Surrogate-model predictions

Calculations on a single C atom replacing O next to the W_Cu substitutional defect in cuprite Cu2O with estimated HSE06 yield a complex binding energy, C_O(0) + W_Cu(+1) → C_O–W_Cu(+1) of 0.69 eV. With ML-predicted r2SCAN, we obtain for Co on interstitial sites [+1] in zinc-blende ZnTe a migration barrier of 0.54 eV. Calculations on a complex of gallium in place of one indium atom and a Mg_In substitution in zinc-blende InP in F-43m with surrogate HSE06 yield a E_B (neutral) of -0.01 eV. Calculations on a nearest-neighbor pair of an extra, interstitial C atom and N at an O site in θ-Al2O3 in C2/m with estimated HSE06 (remark: shallow levels aren't counted) yield a transition level above valence band (+2/+1) of 1.22 eV. With ML-estimated HSE06, we obtain for a V_O vacancy paired with a V_Zr vacancy in m-ZrO2 a binding energy (positive if they attract) (v_O(+2) + v_Zr(0) → v_O–v_Zr(+2)) of 1.03 eV. Calculations on Cl on N's site next to P on N's site in cubic BN with ML-estimated HSE06 yield a binding energy (positive if they attract) (Cl_N(+1) + P_N(0) → Cl_N–P_N(+1)) of 0.05 eV. Calculations on the Ti_Al substitutional defect directly beside the La monovacancy in rhombohedral LaAlO3 with ML-estimated HSE06 yield an equilibrium binding energy at the conduction band's bottom of 0.07 eV. Calculations on Ga substituting for O paired with Na at a Ga site in β-Ga2O3 with estimated HSE06 yield a binding energy of the complex formed via Ga_O(+1) + Na_Ga(-2) → Ga_O–Na_Ga(-1) of 1.59 eV.